# Values estimated by a neural network for known or invented materials

AlAsP (43.75% P)–Al0.875Ga0.125As0.8125Sb0.1875 heterointerface on a (110) GaAs substrate by ML-HSE06+SOC (remark: this method failed a lab check) -> band offset CBM(Al0.875Ga0.125As0.8125Sb0.1875) − CBM(AlAs0.5625P0.4375) 0.07 eV
In0.1875Al0.1875Ga0.625Sb–In0.3125Al0.6875As0.125Sb0.875 heterointerface on a (001) Al0.375Ga0.625Sb substrate by ML-HSE06+SOC (remark: this method failed a lab check) -> band offset CBM(In0.3125Al0.6875As0.125Sb0.875) − CBM(In0.1875Al0.1875Ga0.625Sb) 0.38 eV
In0.0625Al0.625Ga0.3125N–InAlN (6.25% In) heterointerface on a (0001) GaN substrate by ML-HSE06+SOC (remark: this method failed a lab check) -> band offset CBM(In0.0625Al0.9375N) − CBM(In0.0625Al0.625Ga0.3125N) 0.47 eV
Al0.8125Ga0.1875P/AlAs0.3125P0.6875 on GaAs(001) by ML-HSE06+SOC (remark: this method failed a lab check) -> band offset CBM(AlAs0.3125P0.6875) − CBM(Al0.8125Ga0.1875P) 0.03 eV